# Estimates from a network trained on simulations (not calculations)

[ML-r2SCAN+rVV10] SnInAgSe4 (P21, #4): upper limit of the phonon spectrum = 250 1/cm
[ML-r2SCAN+rVV10] Cd2TeSe (P3m1, #156): upper limit of the phonon spectrum = 191 1/cm
[ML-r2SCAN+rVV10] BiMnS4 (C2/m, #12): upper limit of the phonon spectrum = 353 1/cm
[ML-r2SCAN] Rh2FeP2 (I4/mmm, #139): upper limit of the phonon spectrum = 457 1/cm
[ML-r2SCAN] LaPdLiO4 (C2/c, #15): upper limit of the phonon spectrum = 678 1/cm
[ML-r2SCAN] BiBa3S2O9 (P2, #3): upper limit of the phonon spectrum = 1076 1/cm
[ML-r2SCAN+U] FeZn2F6 (P42/mnm, #136): upper limit of the phonon spectrum = 522 1/cm
[ML-r2SCAN+U] CdAl4O7 (Cmcm, #63): upper limit of the phonon spectrum = 1010 1/cm
[ML-r2SCAN] Be3P2Se8 (P-4n2): upper limit of the phonon spectrum = 594 1/cm
[ML-r2SCAN+rVV10] Zn4Ba8Sb4AsN3 (P21/c, #14): upper limit of the phonon spectrum = 596 1/cm
[ML-r2SCAN+rVV10] MnGe2S4 (P4/mmm, #123): upper limit of the phonon spectrum = 357 1/cm
[ML-r2SCAN+rVV10] ZrMnBa2Te5 (P21/c, #14): upper limit of the phonon spectrum = 219 1/cm